Machine-learning estimates, not calculations

[surrogate DFT-HSE06] HZO [Pc, monoclinic], Sc_Hf-Vac_Hf, modeled as an ordered alloy: complex binding energy for Sc_Hf^{-} + Vac_Hf^{0} -> (Sc_Hf-Vac_Hf)^{-} (positive means attraction) = 0.31 eV
[ML-DFT-HSE06] hafnium oxide [Pca2_1, orthorhombic], As_Hf-Vac_O: complex binding energy for As_Hf^{-} + Vac_O^{2+} -> (As_Hf-Vac_O)^{+} (positive means attraction) = 1.63 eV
[ML-DFT-HSE06] rutile titanium dioxide, Zr_Ti-F_i (remark: shallow levels aren't counted): trap depth Ec − Et (0/-) = 2.69 eV
[ML-predicted DFT-r2SCAN] orthorhombic nickel monosilicide [Pnma, orthorhombic], migration of the Cl_Ni–Vac_Ni pair: migration barrier = 2.28 eV
[surrogate DFT-r2SCAN] zinc selenide, interstitial Hf diffusion, charge state +4: migration barrier = 1.76 eV
[ML-DFT-HSE06] theta-alumina, Te_O-Ti_Al: complex binding energy for Te_O^{0} + Ti_Al^{0} -> (Te_O-Ti_Al)^{0} (positive means attraction) = 0.44 eV
[ML-predicted DFT-HSE06] aluminum nitride, Mg_Al-Li_i: complex binding energy for Mg_Al^{0} + Li_i^{+} -> (Mg_Al-Li_i)^{+} (positive means attraction) = 0.3 eV
[ML-DFT-HSE06] beta-gallium oxide [C2/m, monoclinic], Li_Ga-Fe_i: complex binding energy for n-type limit, EF = Ec (positive means attraction) = 1.13 eV
[ML-predicted DFT-HSE06] cubic BAs [F-43m], Cu on B's site next to P on B's site: complex binding energy for Cu_B^{2-} + P_B^{+} -> (Cu_B-P_B)^{-} (positive means attraction) = 1.02 eV
[ML-estimated DFT-HSE06] ceria (CeO2) [Fm-3m, cubic], Sc_Ce-Vac_Ce (remark: shallow levels aren't counted): trap level Et − Ev (2-/3-) = 1.54 eV
[surrogate DFT-HSE06] cubic diamond (carbon), B_C-Sc_C (remark: shallow levels aren't counted): trap depth Ec − Et (-/2-) = 0.64 eV
[surrogate DFT-r2SCAN] cuprite cuprous oxide [Pn-3m, cubic], interstitial Ti diffusion, charge state +3: migration barrier = 0.73 eV
[estimated DFT-HSE06] gallium nitride, Cl_N-Ga_i: complex binding energy for Cl_N^{2+} + Ga_i^{3+} -> (Cl_N-Ga_i)^{5+} (positive means attraction) = -2.38 eV
[estimated DFT-HSE06] zircon-type hafnium silicate, Nb_Si-Hf_i (remark: shallow levels aren't counted): trap level Et − Ev (0/-) = 5.92 eV
[ML-predicted DFT-HSE06] low quartz (silica), Ga_Si-Sn_Si: complex binding energy for neutral defects (positive means attraction) = 0.15 eV
[ML-estimated DFT-HSE06] hexagonal La2O3 [P-3m1], Li on La's site next to Ti on La's site: complex binding energy for Li_La^{+} + Ti_La^{+} -> (Li_La-Ti_La)^{2+} (positive means attraction) = 0.43 eV